Rough figures, taken from calculations and perturbed at random

compound, case, method, remark, stabilization energy of the pair in In_Hf(-1) + Si_Hf(-1) → In_Hf–Si_Hf(-2) [eV]
monoclinic HfO2, first-neighbour pair formed by Si occupying one Hf site and the In_Hf substitutional defect, approximate HSE06, some electrons of In_Hf–Si_Hf(-2) may be the host's own, 0.14